According to ML-r2SCAN, quasi-harmonic to first order, Mg4As6N12S [I-43m] has a r2SCAN-calculated average linear thermal expansivity at room temperature of 3 ×10⁻⁶ K⁻¹.
At the ML-r2SCAN+rVV10 level, Au(111) [Fm-3m] on a BaMg2N2(10-11) [P-3m1] substrate (remark: this method failed a lab check) shows a work of separation of 1.2 J/m².